Neural-network predictions for known or invented materials (not calculations).

Q: What does ML-r2SCAN with HSE06's shift give for a-Ta$_{0.64}$Si$_{0.25}$Al$_{0.11}$O$_{2.27}$ (remark: a learned potential made the glass; this method failed a lab check)?
A: The predicted band gap energy by the Tauc method is 4.89 eV.

Q: What does ML-r2SCAN with HSE06's shift give for amorphous aluminum hafnium strontium silicon oxynitride (Al$_{0.29}$Hf$_{0.27}$Sr$_{0.27}$Si$_{0.17}$O$_{1.424}$N$_{0.107}$) (remark: a learned potential made the glass; this method failed a lab check)?
A: The predicted band gap energy by the Tauc method is 5.07 eV.

Task: estimate the ML-r2SCAN with HSE06's shift result for a-Nb$_{0.64}$Y$_{0.25}$Hf$_{0.11}$O$_{2.2}$ (remark: a learned potential made the glass; this method failed a lab check).
Answer: predicted band gap energy by the Tauc method 4.34 eV

Task: estimate the ML-r2SCAN with HSE06's shift result for amorphous In55Ta45 oxide (remark: a learned potential made the glass; this method failed a lab check).
Answer: predicted band gap energy by the Tauc method 3.96 eV

Q: What does ML-r2SCAN with HSE06's shift give for amorphous Si50Ba50 oxynitride with 20% N (remark: a learned potential made the glass; this method failed a lab check)?
A: The predicted band gap energy by the Tauc method is 4.40 eV.

Task: estimate the ML-r2SCAN with HSE06's shift result for a-S$_{0.52}$B$_{0.32}$As$_{0.16}$ (remark: a learned potential made the glass; this method failed a lab check).
Answer: predicted band gap energy by the Tauc method 2.41 eV

Q: What does ML-r2SCAN with HSE06's shift give for a-S$_{0.65}$As$_{0.26}$Pb$_{0.09}$ (remark: a learned potential made the glass; this method failed a lab check)?
A: The predicted band gap energy by the Tauc method is 1.84 eV.

Q: What does ML-r2SCAN with HSE06's shift give for a-Ti$_{0.5}$Mg$_{0.19}$Sr$_{0.18}$Hf$_{0.13}$O$_{1.63}$ (remark: a learned potential made the glass; this method failed a lab check)?
A: The predicted band gap energy by the Tauc method is 4.43 eV.